Ni3 O8 Pd6 Se16(10-10) slab [R-3]
functional: ML-RPBE
adsorption energy of H by RPBE: -0.38 eV

Cu2 S2 Sn1(10-11) slab [P-3m1]
functional: ML-RPBE
adsorption energy of H by RPBE: 0.64 eV

K2YNb5O15 [Cmmm], (110) surface
functional: an ML model of the study of adsorption in HSE06+D4 (starting from r²SCAN's structures)
adsorption energy of OH by HSE06+D4: 1.40 eV

Ga8 Ta4 Zr1(100) slab [I4/mmm]
functional: ML-RPBE
adsorption energy of N by RPBE: -1.45 eV